{"formula": "CuCo4GaSe8", "sg": "R3m", "xc": "ML-r²SCAN", "binding energy of the electron polaron [meV]": 0}